Rough figures, taken from calculations and perturbed at random.

For the relative energy of the most stable configuration found at 4.91 Å separation (q = -2, closest pair set to zero) of a N-on-O substitution neighboring an Y-on-Zr substitution in O₄SiZr (I4₁/amd), approximate DFT-r2SCAN yields about -0.48 eV.
We report the approximate DFT-r2SCAN relative energy of the most stable configuration found at 4.24 Å separation (q = -3, closest pair set to zero) for a C-on-O substitution neighboring a La-on-Hf substitution in ordered Hf₀.₅Zr₀.₅O₂ (Pc, an ordered alloy) as about -0.29 eV.
Modelling a N-on-O substitution neighboring an Y-on-Zr substitution in monoclinic O₂Zr with approximate DFT-r2SCAN, one finds that the relative energy of the most stable configuration found at 3.88 Å separation (q = -2, closest pair set to zero) is 0.0 eV.
What does approximate DFT-r2SCAN give for the relative energy of the most stable configuration found at 3.98 Å separation (q = +2, closest pair set to zero) of Cl on S's site next to Re on Mo's site in 2H-MoS2 (P63/mmc)? -0.33 eV.
With approximate DFT-r2SCAN, the relative energy of the most stable configuration found at 3.61 Å separation (q = +1, closest pair set to zero) for P on C's site next to Ti on Si's site in 4H-SiC (P63mc) is 0.46 eV.
The approximate DFT-r2SCAN functional places the relative energy of the most stable configuration found at 4.5 Å separation (q = +1, closest pair set to zero) for a P-on-N substitution neighboring a S-on-N substitution in GaN at about -0.01 eV.
The entry for In on Sn's site next to a vacancy of O in rutile SnO2 (P42/mnm) records the approximate DFT-r2SCAN relative energy of the most stable configuration found at 3.61 Å separation (q = +1, closest pair set to zero) as about 0.65 eV.
Next is an Al-on-Si substitution neighboring a Si-on-C antisite in 4H-CSi (P6₃mc), where approximate DFT-r2SCAN puts the relative energy of the most stable configuration found at 3.61 Å separation (q = -1, closest pair set to zero) at about -0.28 eV.
Approximate DFT-r2SCAN predicts the relative energy of the most stable configuration found at 4.4 Å separation (q = 0, closest pair set to zero) for a Si-on-C antisite neighboring a Ti-on-Si substitution in 4H-CSi to be 0.3 eV.
